These calculated values have been blurred a little, so none is exact

compound	space group	system	method	energy gain upon H_i(+1) + O_i(+1) → H_i–O_i(+2) [eV]
hexagonal La2O3	P-3m1	complex of an extra H atom between lattice sites and interstitial O at nearest-neighbour separation	approximate HSE06	-0.12